# Surrogate-model predictions for possibly hypothetical materials

Compound, Space group, Functional, Interband part of Im ε(ω) at a photon energy of 1.5 eV
CuPdTi2, "P4/mmm, no. 123", ML-r²SCAN, 18.3
In2Au5Mg, "Immm, no. 71", ML-r²SCAN, 26.1
Au10Zn2V10Y, "Cmmm, no. 65", ML-r²SCAN, 24.3
Rh2Nb5Zn, "P-4m2, no. 115", ML-r²SCAN, 47.8
Cu16Al4SiAs, "I4/m, no. 87", ML-r²SCAN, 19.2
Al3Ca2Sr4Te3, "R3m, no. 160", ML-r²SCAN+rVV10, 7.8
La2Br5, "I4_1/amd, no. 141", ML-r²SCAN, 0.70
CuZr4Si, "P4/mcc, no. 124", ML-r²SCAN, 26.1
ZnY4PTe2, "P2/m, no. 10", ML-r²SCAN+rVV10, 8.5
Mg2Mn9Sn, P4/mmm, ML-r²SCAN, 20.5
Rh17In4Y13Sr9, "I-43m, no. 217", ML-r²SCAN, 19.5
Au8GaV2La, "Pmma, no. 51", ML-r²SCAN, 27.5
Sc2N9Mg, P4/mmm, ML-r²SCAN, 5.37
Cu2SrAsN, "Cmcm, no. 63", ML-r²SCAN, 8.3
CaCoMn2, "R3, no. 146", ML-r²SCAN, 22.8
Au7Pd4Ba3, "C2/m, no. 12", ML-r²SCAN, 18.3
Bi2SnIn2, "I4/mmm, no. 139", ML-r²SCAN+rVV10, 37.3
AgMoFe, "Fddd, no. 70", ML-r²SCAN, 36.2
Sn4IrRuCu2, "Amm2, no. 38", ML-r²SCAN, 22.2
Zr5ScC6, "C2/m, no. 12", ML-r²SCAN, 17.5
CaPt, Fd-3m, ML-r²SCAN, 19.8
Bi3In16Y15As2, "Imma, no. 74", ML-r²SCAN+rVV10, 26.1
Ti2Nb3Re3Rh4, F-43m, ML-r²SCAN, 39.9
LaYAl11Zn11, I41/amd, ML-r²SCAN, 49.4